Estimates for ideal, clean interfaces

Formula & Method & Remark & Result \\
\hline
tetragonal PbTiO₃(100) with an orthorhombic IrGe(001) overlayer & estimated r²SCAN+rVV10 & this method failed a lab check: work of separation & ideal work of separation (W_sep) 1.1 J/m² \\
anti-ThCr2Si2-type Gd₂BiO₂(103) with a CsCl-type TbMg(100) overlayer & estimated r²SCAN+rVV10 & - & ideal work of separation (W_sep) 1.9 J/m² \\
cubic BaO(100) with a monoclinic PaOBr₃(101̄) overlayer & estimated r²SCAN+rVV10 & - & ideal work of separation (W_sep) 0.3 J/m² \\
Fe(110)/MoN(0001) & estimated r²SCAN+rVV10 & this method has passed no lab check, and failed one on pairs that react & separation work 4 J/m² \\